{"formula": "Ba2YbGaO5", "sg": "P-43n", "xc": "ML-DFT-r2SCAN", "maximum longitudinal phonon frequency at the Gamma point [cm⁻¹]": 722}
{"formula": "triclinic C₁₄H₄Br₁₀", "sg": "No. 2", "xc": "ML-r2SCAN+rVV10", "me* (DOS) [m_0]": 2.42}
{"formula": "monoclinic CaHfMnFeO₆", "sg": "No. 7", "xc": "ML-r2SCAN+U", "first moment of the normalized phonon density of states [cm⁻¹]": 344}
{"formula": "Ca2HGa2Si2", "sg": "Immm", "xc": "ML-DFT-r2SCAN", "absorption cross section per particle volume (C_abs/V) for a small sphere immersed in water, 400 to 700 nm [μm²/μm³]": 11.3}